# Surrogate-model predictions for known or invented materials (not calculations)

[ML-r²SCAN+rVV10] amorphous Zr–La–O–N (32.3 at.% Zr, 11.4 at.% La, 5.6 at.% O and 50.7 at.% N) (remark: a learned potential made the glass): Young's modulus = 122 GPa
[ML-r²SCAN+rVV10] amorphous W9Se (remark: a learned potential made the glass): Young's modulus = 193 GPa
[ML-r²SCAN+rVV10] amorphous Si38Ge11Se22Te29 (remark: a learned potential made the glass): Young's modulus = 27.7 GPa
[ML-r2SCAN meta-GGA] amorphous TiWB (atomic ratio Ti:W:B = 65:20:15) (remark: a learned potential made the glass; the modulus is about 15% above a fully relaxed glass's): Young's modulus = 130 GPa
[ML-r²SCAN+rVV10] amorphous Sb33As40Se27 (remark: a learned potential made the glass): Young's modulus = 25.8 GPa
[ML-r²SCAN+rVV10] amorphous Zr27.3Hf6O66.7 (remark: a learned potential made the glass): Young's modulus = 142 GPa
[ML-r2SCAN meta-GGA] amorphous Ni44B17W39 (remark: a learned potential made the glass; the modulus is about 15% above a fully relaxed glass's): Young's modulus = 199 GPa
[ML-r²SCAN+rVV10] amorphous InAsSe (atomic ratio In:As:Se = 23:26:51) (remark: a learned potential made the glass): Young's modulus = 27.0 GPa
[ML-r²SCAN+rVV10] amorphous Si30.1Ca4.9O65 (remark: a learned potential made the glass): Young's modulus = 66 GPa
[ML-r²SCAN+rVV10] amorphous Al–Si–Hf–O–N (18.8 at.% Al, 11.5 at.% Si, 10.6 at.% Hf, 32.5 at.% O and 26.6 at.% N) (remark: a learned potential made the glass): Young's modulus = 168 GPa
[ML-r²SCAN+rVV10] amorphous Si18.3La16.5Sr1.8O63.3 (remark: a learned potential made the glass): Young's modulus = 75 GPa
[ML-r²SCAN+rVV10] amorphous As33Ge46Te21 (remark: a learned potential made the glass): Young's modulus = 40.2 GPa
[ML-r²SCAN+rVV10] amorphous B11.7Ti9.9Hf6.9Ta5.8O65.7 (remark: a learned potential made the glass): Young's modulus = 91 GPa
[ML-r²SCAN+rVV10] amorphous As51Si31Te18 (remark: a learned potential made the glass): Young's modulus = 35.0 GPa
[ML-r2SCAN meta-GGA] amorphous CoYB (atomic ratio Co:Y:B = 54:4:42) (remark: a learned potential made the glass; the modulus is about 15% above a fully relaxed glass's): Young's modulus = 210 GPa
[ML-r²SCAN+rVV10] amorphous Ge12Si10S68Te10 (remark: a learned potential made the glass): Young's modulus = 12.7 GPa